## amorphous Ge0.73Hf0.22Y0.05O1.98
ML-r2SCAN+rVV10 results
remark: a learned potential made the glass
density: 5.09 g/cm³

## amorphous Zr0.68B0.18Co0.14
ML-r²SCAN results
remark: a learned potential made the glass
density: 6.61 g/cm³